A fitted model's guesses for possibly hypothetical materials

With ML-r²SCAN+rVV10, we obtain for a-(TeO2)0.844(Al2O3)0.042(WO3)0.062(SiO2)0.052 (remark: a learned potential made the glass) a density of 5.39 g/cm^3.
With ML-r²SCAN+rVV10, we obtain for non-crystalline Ga-Ti-Zr-La-O (cation ratio Ga:Ti:Zr:La = 44:26:21:9) (remark: a learned potential made the glass) a density of 5.03 g/cm^3.
With ML-r²SCAN+rVV10, we obtain for amorphous Hf49La38W13 oxide (remark: a learned potential made the glass) a density of 7.67 g/cm^3.
Calculations on a-(TeO2)0.765(Al2O3)0.235 with ML-r²SCAN+rVV10 (remark: a learned potential made the glass) yield a density of 4.77 g/cm^3.
With ML-r²SCAN+rVV10, we obtain for amorphous Zr90Fe10 oxynitride with 85% N (remark: a learned potential made the glass) a density of 5.65 g/cm^3.
With ML-r²SCAN+rVV10, we obtain for a-(ZrO2)0.822(P2O5)0.081(BaO)0.097 (remark: a learned potential made the glass) a density of 4.96 g/cm^3.
Calculations on amorphous Y41Zn37Ti22 oxide with ML-r²SCAN+rVV10 (remark: a learned potential made the glass) yield a density of 5.08 g/cm^3.
Calculations on Ni48Fe37W6B9 amorphous alloy (at.%) with ML-r2SCAN (remark: a learned potential made the glass) yield a density of 9.17 g/cm^3.
Calculations on Fe74Mg9B17 amorphous alloy (at.%) with ML-r2SCAN (remark: a learned potential made the glass) yield a density of 6.65 g/cm^3.
With ML-r²SCAN+rVV10, we obtain for a-(ZrO2)0.448(TiO2)0.402(P2O5)0.149 (remark: a learned potential made the glass) a density of 4.04 g/cm^3.
Calculations on Co39Hf28Ti18P15 amorphous alloy (at.%) with ML-r2SCAN (remark: a learned potential made the glass) yield a density of 9.77 g/cm^3.
Calculations on a-Si0.56Ta0.44O1.4N0.55 with ML-r²SCAN+rVV10 (remark: a learned potential made the glass) yield a density of 5.33 g/cm^3.